# Estimates from a network trained on simulations for materials that may not exist

Within ML-r²SCAN, a neutral Mg vacancy in Mg2Pd2Al (Immm) (Mg-rich) is found to have a formation energy of 1.83 eV.

The point defect V_Hf[0] in Cu1 Hf1 Si1 (#62) (Hf-rich) was studied in ML-r²SCAN, where its formation energy equals 3.24 eV.